compound & space group & case & theory & energy to exchange two nearby atoms [eV] \\
\hline
Ca2Cu2Au15 & P3m1, trigonal & pair of Cu_Au and Au_Cu antisite defects, charge: 0 & ML-r²SCAN & -0.1 \\
bismuth sulphide & P2_1/c, monoclinic & pair of Bi_S and S_Bi antisite defects, charge: 0 & ML-r2SCAN+rVV10 & 2.5 \\
AgBi2Ti4 & Fd-3m, cubic & pair of Ag_Bi and Bi_Ag antisite defects, charge: 0 & ML-r²SCAN & 1.1 \\
CsMgZn3P3 & Pmm2 & Zn and Cs on each other's sites, charge: 0 & ML-r²SCAN & 3.0 \\
Fe2RhB & I-4 & B and Rh on each other's sites, charge: 0 & ML-r²SCAN & 2.3 \\
MgBe3Te4 & P-4m2, tetragonal & pair of Be_Mg and Mg_Be antisite defects, charge: 0 & ML-r2SCAN+rVV10 & -0.2 \\
LaAgSb2 & P4/nmm, tetragonal & pair of Ag_Sb and Sb_Ag antisite defects, charge: 0 & ML-r2SCAN+rVV10 & 2.3 \\
Hf3Pt12Ga & P4/mmm, tetragonal & pair of Hf_Pt and Pt_Hf antisite defects, charge: 0 & ML-r²SCAN & 2.4 \\
Ba11InSb9 & Iba2, orthorhombic & pair of Sb_Ba and Ba_Sb antisite defects, charge: 0 & ML-r2SCAN+rVV10 & 3.5 \\
ZrInGa7Mo7O24 & P2_1/m, monoclinic & pair of Ga_Mo and Mo_Ga antisite defects, charge: 0 & ML-r2SCAN+U & 1.4 \\
TaRu2 & Fd-3m, cubic & pair of Ru_Ta and Ta_Ru antisite defects, charge: 0 & ML-r²SCAN & 0.6 \\
Ba2MgV2CrRh7 & Ima2 & Rh and Ba on each other's sites, charge: 0 & ML-r²SCAN & 3.3 \\